Rough figures, taken from calculations and perturbed at random

Formula & System & Functional & Remark & (2-/0) level's depth below the conduction band minimum [eV] \\
\hline
alpha-quartz silica & pair made of a C-on-O substitution and a C-on-Si substitution & approximate hybrid DFT (HSE06) & C_O–C_Si(-2) has rearranged away from the named sites & 1.83 \\